ML estimates for possibly hypothetical materials (not first-principles results)

At the ML-r²SCAN+rVV10 level, a-C<sub>47</sub>H<sub>4</sub>N<sub>12</sub>Si<sub>37</sub> (2.191 g/cm3) (remark: a learned potential made the glass) shows a ΔE<sub>f</sub> of 0.19 eV per atom.

At the ML-HSE06+SOC level, the InAs<sub>1−x</sub>P<sub>x</sub> (x = 0.75)/In<sub>0.3125</sub>Ga<sub>0.6875</sub>As<sub>0.5625</sub>Sb<sub>0.4375</sub> interface on a (001) In<sub>0.25</sub>Al<sub>0.75</sub>As substrate (remark: this method failed a lab check) shows a conduction-band edge of In<sub>0.3125</sub>Ga<sub>0.6875</sub>As<sub>0.5625</sub>Sb<sub>0.4375</sub> above that of InAs<sub>0.25</sub>P<sub>0.75</sub> of 0.16 eV.